LiAl2AsS2 (space group I-4m2), (112) surface by ML-r2SCAN+rVV10 -> surface energy 0.85 J/m²
(100) Rb2SiMo3O12 surface (space group C2) by ML-r2SCAN -> surface energy 0.28 J/m²
(10-1) AuCa3Ra2Sb3 surface (space group P2_1/c) by ML-r2SCAN -> surface energy 0.52 J/m²
(221) Ga3TcAs4 surface (space group P-43m) by ML-r2SCAN -> surface energy 0.76 J/m²
(001) ZrLiCsSe3 surface (space group P2_1/m) by ML-r2SCAN+rVV10 -> surface energy 0.37 J/m²
NdAgP4O12 (space group P21/c), (10-4) surface by ML-r2SCAN -> surface energy 0.59 J/m²
Os6SnZnGa4 (space group P4mm), (001) surface by ML-PBEsol -> surface energy 1.71 J/m²
(001) ScP2 surface (space group Cmcm) by ML-r2SCAN -> surface energy 0.88 J/m²